Machine-learning estimates, not calculations

alpha-alumina (No. 167), Ag_Al-Fe_Al | ML-estimated DFT-HSE06 (remark: shallow levels aren't counted) | (0/1-) CTL above the VBM 1.51 eV
monoclinic hafnium oxide (No. 14), Lu_Hf-Ni_i | ML-estimated DFT-HSE06 (remark: shallow levels aren't counted) | (1-/2-) CTL above the VBM 5.51 eV
low quartz (silica), B_Si-Li_Si | ML-predicted DFT-HSE06 (remark: shallow levels aren't counted) | (3-/4-) CTL above the VBM 5.55 eV
diamond cubic Si (Fd-3m), interstitial Mn next to interstitial Ni | estimated DFT-HSE06 (remark: shallow levels aren't counted) | (2+/1+) CTL above the VBM 0.3 eV
monoclinic gallium oxide, Fe_Ga-Ta_Ga | ML-DFT-HSE06 (remark: shallow levels aren't counted) | (1+/0) CTL above the VBM 3.69 eV
4H-SiC (P63mc), B on Si's site next to interstitial Fe | ML-estimated DFT-HSE06 (remark: shallow levels aren't counted) | (0/1-) CTL above the VBM 3 eV
wurtzite AlN (P63mc), Mo on Al's site next to interstitial Mn | ML-predicted DFT-HSE06 (remark: shallow levels aren't counted) | (0/1-) CTL above the VBM 4.53 eV
HfZrO4 (Pc), Y on Zr's site next to interstitial O, an ordered alloy | estimated DFT-HSE06 (remark: shallow levels aren't counted) | (2+/1+) CTL above the VBM 0.58 eV